amorphous Tb2O3 on monolayer MoTe2 by ML-r²SCAN with hybrid band edges (remark: a learned potential made the glass; this method failed a lab check; 4f levels left out) → conduction band offset (Tb2O3 relative to MoTe2) 2.65 eV